Estimates from a network trained on simulations for known or invented materials:

| compound | symmetry | theory | ordinary index no at 589 nm (E ⊥ c) |
|---|---|---|---|
| tetragonal Sr₂BrPuO₆ | I4/m, no. 87 | ML-r2SCAN shifted to the HSE06 gap | 2.20 |
| tetragonal Cs₆KRb₂H₉ | I4mm, no. 107 | ML-r2SCAN shifted to the HSE06 gap + SOC | 1.76 |
| rhombohedral Li₂HfTeO₆ | R3̄, no. 148 | ML-r2SCAN shifted to the HSE06 gap | 1.91 |
| rhombohedral Sr₂ZrPb₂Se₆ | R3̄, no. 148 | ML-r2SCAN+rVV10 shifted to the HSE06 gap | 3.48 |
| tetragonal LuNpO₄ | P4/mmm, no. 123 | ML-r2SCAN shifted to the HSE06 gap | 2.65 |
| tetragonal Cs₂AgAuI₆ | I4/mmm, no. 139 | ML-r2SCAN+rVV10 shifted to the HSE06 gap | 1.233 |
| tetragonal CsNa₂Pb₂Cl₇ | I4/mmm, no. 139 | ML-r2SCAN+rVV10 shifted to the HSE06 gap | 1.97 |
| hexagonal RbMnH₃ | P6₃/mmc, no. 194 | ML-r2SCAN shifted to the HSE06 gap | 1.96 |
| CdZn4Se5 | P3m1 | ML-r2SCAN shifted to the HSE06 gap | 2.64 |
| tetragonal BiOCl | P4/nmm, no. 129 | ML-r2SCAN+rVV10 shifted to the HSE06 gap | 2.48 |
| hexagonal CsFeF₄ | P6̄2m, no. 189 | ML-r2SCAN+U shifted to the HSE06 gap | 1.54 |
| trigonal Fr₂SnBr₂F₄ | P31m, no. 157 | ML-r2SCAN+rVV10 shifted to the HSE06 gap | 1.64 |